Estimated by a model fitted to DFT

| crystal | theory | W$_{sep}$ [J m-2] |
|---|---|---|
| Im-3m W(110) on Fm-3m HfN(100) | ML-estimated r2SCAN+rVV10 | 3.67 |
| hexagonal NbN(10$\bar{1}$0)/marcasite-type NiSb$_2$(101) | ML-estimated r2SCAN+rVV10 | 0.89 |
| tetragonal WSi$_2$(001)/orthorhombic FeAl$_6$(001) | ML-estimated r2SCAN+rVV10 | 2.85 |
| I4/mmm Sr4As2O(001) on Fm-3m Na2Se(110) | ML-estimated r2SCAN+rVV10 | 0.59 |
| hexagonal Zr(0001)/tetragonal Zr$_2$Ni(101) | ML-estimated r2SCAN+rVV10 | 3.28 |
| CuAu-I-type MnPt(110)/CsCl-type TiRe(110) | ML-estimated r2SCAN+rVV10 | 4.54 |
| body-centered cubic Mo(100)/tetragonal CoPt(100) | ML-estimated r2SCAN+rVV10 | 4.86 |
| tetragonal FeNi(001)/tetragonal Hf$_2$Si(001) | ML-estimated r2SCAN+rVV10 | 3.56 |